Estimates for ideal, clean interfaces

Q: What does estimated r2SCAN+rVV10 give for GeSe(001) (Pnma) covered by ZrGeTe4(010) (Cmc21)?
A: The separation work is 0.2 J m-2.

Task: estimate the estimated r2SCAN+rVV10 result for P42/mnm TaO2(100) on Pm-3n Nb3Sn(111).
Answer: separation work 2 J m-2

Task: estimate the estimated r2SCAN+rVV10 result for CaCN2(01-12) (R-3m) covered by RuO2(100) (P42/mnm) (remark: this method failed a lab check: work of separation).
Answer: separation work 0.9 J m-2

Q: What does estimated r2SCAN+rVV10 give for Fm-3m Co2MnSi(110) on Cmcm YSi(001)?
A: The separation work is 2.7 J m-2.

Q: What does estimated r2SCAN+rVV10 give for ZnSnP2(100) (I-42d) covered by ZnGeAs2(100) (I-42d)?
A: The separation work is 1.2 J m-2.

Task: estimate the estimated r2SCAN+rVV10 result for P-3m1 Ti2O(0001) on P63/mmc Mo2GaC(0001).
Answer: separation work 5.9 J m-2

Q: What does estimated r2SCAN+rVV10 give for Os(0001) (P63/mmc) covered by Sb2Te(0001) (P-3m1)?
A: The separation work is 2 J m-2.

Task: estimate the estimated r2SCAN+rVV10 result for Pm-3m LuMg(100) on Pnma Ni2Si(001).
Answer: separation work 4.3 J m-2